Estimated by a model fitted to DFT

film of ZrGe(110) (Pnma) on LaCd(110) (Pm-3m) by surrogate r2SCAN+rVV10 => work of separation 2.2 J m-2
Pm-3m ThRh3(111) on R-3m YOF(0001) by surrogate r2SCAN+rVV10 (remark: this method failed a lab check: work of separation) => work of separation 0.7 J m-2
Ce(111) on YVO4(110) (zircon structure) by surrogate r2SCAN+rVV10 (remark: this method failed a lab check: a work of adhesion's change between two substrates) => work of separation 1.9 J m-2
film of Tl(0001) (P63/mmc) on V3Sn(100) (Pm-3n) by surrogate r2SCAN+rVV10 => work of separation 1.6 J m-2
Pm-3n Nb3Sn(111) on P-3m1 ZrSe2(0001) by surrogate r2SCAN+rVV10 (remark: this method failed a lab check: work of separation) => work of separation 1.7 J m-2
Re(0001) on top of β-NaFeO2-type LiGaO2(010) by surrogate r2SCAN+rVV10 (remark: this method failed a lab check: a work of adhesion's change between two substrates) => work of separation 1.6 J m-2
film of Ac(110) (Fm-3m) on Ir3Si(001) (I4/mcm) by surrogate r2SCAN+rVV10 => work of separation 3.6 J m-2
film of MgB2(10-11) (P6/mmm) on Li3As(10-10) (P63/mmc) by surrogate r2SCAN+rVV10 (remark: this method failed a lab check: work of separation) => work of separation 1.1 J m-2
film of Ta2Se(001) (P4/nmm) on HoS(100) (Fm-3m) by surrogate r2SCAN+rVV10 => work of separation 0.8 J m-2
film of Ti3B4(001) (Immm) on Ag(110) (Fm-3m) by surrogate r2SCAN+rVV10 => work of separation 2.3 J m-2
film of Rb2O(110) (Fm-3m) on MgSe2(110) (Pa-3) by surrogate r2SCAN+rVV10 => work of separation 1.5 J m-2
CuZn(110) on top of O-terminated delafossite-type PdCoO2(0001) by surrogate r2SCAN+rVV10 (remark: this method has passed no lab check, and failed one on pairs that react) => work of separation 3 J m-2
film of GaN(111)B (F-43m) on WS2(0001) (P63/mmc) by surrogate r2SCAN+rVV10 => work of separation 0.5 J m-2
film of HfB2(0001) (P6/mmm) on AlGaN2(100) (Pmc21) [wurtzite (11-20)] by surrogate r2SCAN+rVV10 (remark: this method failed a lab check: work of separation) => work of separation 3.7 J m-2
film of NdB6(111) (Pm-3m) on V2AlC(0001) (P63/mmc) by surrogate r2SCAN+rVV10 => work of separation 4 J m-2
P4/nmm NdOBr(001) on R-3m AgScO2(01-12) by surrogate r2SCAN+rVV10 => work of separation 0.4 J m-2